Estimates, from a fitted model

For each compound: ML-estimated formation enthalpy [eV/atom]; ML-estimated average volume per atom [Å³]; ML-estimated thermal conductivity λ [W/(m K)]; ML-estimated bulk modulus [GPa]; ML-estimated temperature of fusion [K]
V2Gd2O7: -3.18 11.69 2.4 191 2092
In10Se14O: -0.66 27.6 1.2 31.9 1140
NaTa(PO4)2: -2.68 13.57 3.1 37.5 1360
Co2InV: -0.08 13.48 15 175 1572
La3Ge: -0.56 30.9 7.2 41.8 1502
Cs2RbLuCl6: -2.49 35.0 0.75 18.5 1153
PbMo0.67W0.33O4: -1.84 14.91 1.4 64 1293
Li2Zn2O3: -1.92 10.29 6.6 102 1539
NbHf: -0.07 20.0 18 127 2139
InKSi2O6: -2.74 12.94 4.1 86 1764
SbO2NCl6: -0.57 24.3 0.9 9.4 296
PtGa3: -0.47 16.81 15 116 900
CaPr2O4 (Pnma): -3.56 15.30 2.1 109 2225
CsS4Tc: -0.76 29.2 1.4 13.8 896
GdB2: -0.66 12.44 30 148 2340
Ca9Al4N10: -1.26 14.54 3.6 106 1716
S2C6Cl4: 0.02 18.56 2.7 10.2 520
AgRb2Cl3: -1.72 30.9 0.58 20.2 725
PtCa2O3: -2.40 13.30 4.9 126 2083
Al2Mg: -0.04 18.66 150 62 984
ZnNaN (F-43m): -0.23 12.68 7.6 87 1235
CeCs2RbCl6: -2.47 37.9 0.67 16.9 1050
SnCr3 (Pm-3n): 0.03 14.14 6.7 122 1607
In4Pd3O12: -1.20 11.22 6.2 200 1535